Machine-learning estimates, not calculations

monoclinic ZrO2, Ba at a Zr site next to a Be atom at an interstitial site | ML-HSE06 | binding energy (attraction positive) for Ba_Zr(-2) + Be_i(0) → Ba_Zr–Be_i(-2): 0.44 eV
rock-salt MgO, Cl_i in the -1 charge state | ML-HSE06 | hopping barrier for long-range diffusion: 1.39 eV
zinc-blende GaAs, substitutional Ge on the Ga sublattice next to Te on the As site | ML-HSE06 | fixed-charge binding energy (q = 0): -0.1 eV
4H-SiC in P63mc, bismuth at a carbon site beside substitutional boron on the silicon sublattice | estimated HSE06 | binding energy for all-neutral constituents: 4.49 eV
diamond-cubic Ge in Fd-3m, complex of antimony substituting for germanium and a lithium atom at an interstitial site | surrogate HSE06 | neutral complex dissociation energy: -0.08 eV
Pt in Fm-3m, Ge migration by the vacancy mechanism, fcc, on Pt's site, paired with a vacancy of Pt | ML-predicted r2SCAN | hopping barrier for long-range diffusion: 0.98 eV
low quartz (SiO2), 1NN complex of the C-on-Si substitution with the Li interstitial | surrogate HSE06 (remark: shallow levels aren't counted) | +1/0 level, VBM-referenced: 5.77 eV
baddeleyite-type HfO2, Ba_Hf-O_i pair | ML-HSE06 | fixed-charge binding energy for Ba_Hf(0) + O_i(0) → Ba_Hf–O_i(0): 1.6 eV